Nb3SiSe6 in P6322 by ML-r2SCAN -> total density of states (TDOS) at E_F 0.34 per eV per atom